About these data: all values are estimated by a machine-learned model of the named method and are neither calculated nor measured. Some random noise has been added.

Checked the surrogate r2SCAN segregation energy for interstitial Mo at the buried interface of amorphous Al2O3-covered Si(100) (remark: an idealized interface; a learned potential made the glass) and got 0.0 eV.
For a single In atom replacing Ge at the buried interface of IrSn2-covered Ge(110) (remark: an idealized interface), we find the surrogate r2SCAN solute segregation energy (energy with the dopant at its preferred interface site less that with it in the semiconductor) to be about -1.5 eV.
The surrogate r2SCAN number for the segregation energy (energy change on moving the dopant from inside the semiconductor to its most stable interface site) of the amorphous HfO2/Ge(100) interface with a single Au interstitial (remark: an idealized interface; a learned potential made the glass) is -2.2 eV.
Evaluating the bulk-to-interface transfer energy (dopant energy at the best interface site minus that in the semiconductor) for interstitial Cr at the plane of contact between Y3Si5 and Ge(100) (remark: an idealized interface) with surrogate r2SCAN gives -2.8 eV.
In the surrogate r2SCAN description of a substitutional In atom at the plane of contact between Yb3Ge5 (AlB2 type with ordered vacancies) and Ge(100) (remark: an idealized interface), the segregation energy per dopant atom is about -0.9 eV.
For the Hf interstitial at the buried interface of NiSi-covered SiGe(110) (remark: an idealized interface), the interface segregation energy (lowest-energy interface site minus semiconductor bulk site) expected from surrogate r2SCAN is about -2.76 eV.
Density functional theory with surrogate r2SCAN puts the segregation energy (dopant energy at the best interface site minus that inside the semiconductor) for the Ni interstitial at the interface of Si(110) with an overlayer of RhSi (FeSi type) (remark: an idealized interface) at -1.1 eV.
The surrogate r2SCAN value of the dopant segregation energy for the ZrGe/SiGe(110) interface with an interstitial Cu atom (remark: an idealized interface) is -1.9 eV.
The surrogate r2SCAN prediction for the dopant segregation energy of substitutional Ge on the Si site at the interface that Si(100) forms with WSi2 (remark: an idealized interface) is 0.2 eV.
If surrogate r2SCAN is used for a single Al interstitial where ErAs meets Si(100) (remark: an idealized interface), the resulting best-site segregation energy is -3.68 eV.
We report the surrogate r2SCAN interfacial dopant segregation energy for an interstitial Ru atom at the interface of SiGe(100) with an overlayer of LuSi (remark: an idealized interface) as -1.74 eV.
For Mn at an interstitial site at the junction of Ni3Si and SiGe(100) (remark: an idealized interface), surrogate r2SCAN gives the best-site segregation energy as about -2.8 eV.
Using surrogate r2SCAN, we find that the segregation energy (minimum dopant energy over interface sites minus its energy within the semiconductor) for the Au interstitial where amorphous Zr0.7La0.3O1.85 meets Si(100) (remark: an idealized interface; a learned potential made the glass) is -0.7 eV.
The surrogate r2SCAN value of the minimum segregation energy (interface minus semiconductor interior, at the most favourable site) for substitutional Sn at the amorphous Si0.6Ca0.4O1.16N0.29/SiGe(100) interface (remark: an idealized interface; a learned potential made the glass) is 0.0 eV.
With the surrogate r2SCAN functional, the best-site segregation energy for an extra Ti atom between lattice sites at the Ru2Si/Ge(111) interface (remark: an idealized interface) works out to -3.3 eV.
